Output of a DFT surrogate for possibly hypothetical materials (not first-principles results):

formula, space group, case, theory, remark, result
amorphous In14Ge9Se77, -, -, ML-r2SCAN+rVV10, a learned potential made the glass, elastic modulus 19 GPa
ferroelectric sodium nitrite, -, -, ML-hybrid DFT (HSE06), -, high-frequency dielectric constant 2.1
GaLiK2As2, Cmce, -, ML-r2SCANh, -, high-frequency dielectric constant 6.5
GaHfB, Cmcm, -, ML-DFT (r2SCAN), -, free-carrier plasma frequency 4.7 eV
Sn2Cu2Pd3, C2/m, -, ML-DFT (r2SCAN), -, ΔEf -0.3 eV atom⁻¹
InxGa1−xAs (x = 0.375)–Si1−xGex (x = 0.53125) heterointerface on GaP(001), -, -, ML-HSE06 + SOC, this method failed a lab check, band offset CBM(Si0.46875Ge0.53125) − CBM(In0.375Ga0.625As) 0.1 eV
Cu5La, P4/nmm, -, ML-DFT (r2SCAN), -, electrical resistivity at 300 K 27 μΩ-cm
Bi2BaTe4 (0 1 3) surface, Pnma, -, ML-DFT (r2SCAN), -, E_surf 0.3 J/m2
Mg4Rb3Fr3Cl14, I4/mmm, -, ML-r2SCAN+rVV10, -, bulk modulus K 27 GPa
SnBeSb2, I-42d, tin-site chromium (Cr_Sn), ML-r2SCAN with HSE06 band edges, further charges may be stable, acceptor level (0/−1) above Ev 0.3 eV
Ca7TaSi2N9, P21/m, "N and Ca on each other's sites, charge: 0", ML-DFT (r2SCAN), -, ΔE for site exchange of a nearby atom pair 6.6 eV
Bi2BaO4, I4_1, -, ML-DFT (r2SCAN), without LO-TO splitting, maximum zone-center phonon frequency (no LO-TO splitting) 605 cm-1
TlRbSe2, R-3m, -, ML-DFT (r2SCAN), -, estimated band gap 0.7 eV
Hg3MgSe4, P-43m, "Hg/Mg site exchange, charge: 0", ML-r2SCAN+rVV10, -, ΔE for site exchange of a nearby atom pair 0.0 eV
BCr3ZrSe8, R3m, at 300 K, ML-DFT (r2SCAN), -, isotopically pure lattice thermal conductivity 5 W/m·K
Yb4Ga8Sb48IrRu7, I-4, -, ML-DFT (r2SCAN), -, shear modulus μ 41 GPa
GaMnCo4, F-43m, -, ML-DFT (PBEsol), -, electrical resistivity at 300 K 13 μΩ-cm
Al5ZnFe4 (11-20) surface, P-3m1, -, ML-DFT (PBEsol), -, E_surf 2.0 J/m2
La2Y2Te3Pt3C, P31m, -, ML-r2SCAN+rVV10, -, free-carrier plasma frequency 1.9 eV
amorphous Hf48Ta23Zr18Si11 oxide, -, -, ML-r2SCAN with HSE06's shift, a learned potential made the glass; this method failed a lab check, estimated band gap energy by the Tauc method 5.0 eV
amorphous 48.1Bi2O3–51.9WO3 (mol%), -, -, ML-r2SCAN with HSE06's shift, a learned potential made the glass; this method failed a lab check, estimated band gap energy by the Tauc method 3.6 eV
Na2ZnGeO4, Pc, -, ML-DFT (r2SCAN), -, ΔEf -1.9 eV atom⁻¹
TaSi/a-HfO2, -, -, ML-DFT (r2SCAN), a learned potential made the glass; this method failed a lab check, effective work function 4.0 eV
Ga2Si8AsS, P1, -, ML-r2SCAN+rVV10, -, valence-band hole effective mass 0.5 m_0
ReAsI9, P-1, -, ML-r2SCAN+rVV10, -, average electron effective mass 3 m_0
"F-43m GaAs(110) with a Fm-3m Ir(110) overlayer, fit 2", -, -, ML-r2SCAN+rVV10, this method failed a lab check, work of separation W_sep 3.4 J/m2
InAs–In0.6875Ga0.3125As0.3125P0.6875 heterointerface on In0.375Al0.625Sb(001), -, -, ML-HSE06 + SOC, this method failed a lab check, band offset VBM(InAs) − VBM(In0.6875Ga0.3125As0.3125P0.6875) 0.0 eV
InxGa1−xAs (x = 0.5)–AlxGa1−xSb (x = 0.375) heterointerface on InP(001), -, -, ML-HSE06 + SOC, this method failed a lab check, band offset VBM(In0.5Ga0.5As) − VBM(Al0.375Ga0.625Sb) -0.7 eV
Fd-3m CoAl2O4(110)/Pbca HfO2(011) heterojunction, -, -, ML-r2SCAN+rVV10 with HSE06 band edges, -, band offset VBM(CoAl2O4) − VBM(HfO2) 1.4 eV
monoclinic Mo5UO16, -, -, ML-r2SCAN+U, -, valence-band hole effective mass 4 m_0
amorphous 32.8Y2O3–27.2La2O3–40ZrO2 (mol%), -, -, ML-DFT (r2SCAN), a learned potential made the glass, εs 22
Na4TeO5, P-42c, -, ML-DFT (r2SCAN), -, ΔEf -1.6 eV atom⁻¹